Learned estimates of DFT results for possibly hypothetical materials.

## La3O3P (R-3)
ML-r²SCAN results
E_form: -3.10 eV/atom

## CaCo₅As₃ (#63)
ML-r²SCAN results
E_form: -0.34 eV/atom

## MgBr₂ (#61)
ML-r2SCAN+rVV10 results
E_form: -1.69 eV/atom

## CuZn2GaSe4 (R3m)
ML-r²SCAN results
E_form: -0.62 eV/atom

## Na₄PbBi₃ (#65)
ML-r2SCAN+rVV10 results
E_form: -0.33 eV/atom

## CaEu2P2S8 (R-3m)
ML-r²SCAN results
E_form: -1.37 eV/atom

## YGaTe3 (Pnma)
ML-r²SCAN results
E_form: -1.00 eV/atom

## HfZrSi (#123)
ML-r²SCAN results
E_form: -0.70 eV/atom

## In₃Fe₉Os₃PtW (#57)
ML-r²SCAN results
E_form: 0.08 eV/atom

## DyY₂W₃O₁₂F₃ (#12)
ML-r²SCAN results
E_form: -3.17 eV/atom

## CsLiCuPO4 (P32)
ML-HSE06 results
E_form: -2.00 eV/atom

## Cu₂MoO₃ (#44)
ML-PBEsol results
E_form: -1.12 eV/atom